Estimated by a model fitted to DFT

1. monoclinic HfO2, Be_i-O_i pair: ML-estimated HSE06 (remark: shallow levels aren't counted) E(0/-2) − E_VBM 4.96 eV